At the ML-r2SCAN with HSE06's shift level, amorphous Ge47As31Pb22 (remark: a learned potential made the glass; this method failed a lab check) shows a predicted Tauc gap of 0.44 eV.

At the ML-r2SCAN with HSE06's shift level, amorphous 60GeO<sub>2</sub>-40SrO (mol%) (remark: a learned potential made the glass; this method failed a lab check) shows a predicted Tauc gap of 4.44 eV.

According to ML-r2SCAN with HSE06's shift, amorphous 34.2Al<sub>2</sub>O<sub>3</sub>-65.8ZnO (mol%) (remark: a learned potential made the glass; this method failed a lab check) has a predicted Tauc gap of 3.56 eV.

According to ML-r2SCAN with HSE06's shift, amorphous Zr<sub>24</sub>Sb<sub>26</sub>S<sub>35</sub>Te<sub>15</sub> (remark: a learned potential made the glass; this method failed a lab check) has a predicted Tauc gap of 1.19 eV.